Learned estimates of DFT results for materials that may not exist (not calculations).

When AlHg2LiO4 (I-4, no. 82) is calculated with ML-DD-r2SCANH with spin-orbit coupling, the excess of the least direct gap over the band gap by DD-r2SCANH is 0.11 eV.